{"formula": "YHf4N5", "sg": "C2/m", "case": "neutral N vacancy, N-rich", "xc": "ML-DFT-r2SCAN", "defect formation energy [eV]": 3.71}
{"formula": "Sr12Bi3IrO21", "sg": "R-3", "case": "neutral Sr vacancy (V_Sr), Sr-rich conditions", "xc": "ML-DFT-r2SCAN", "defect formation energy [eV]": 6.01}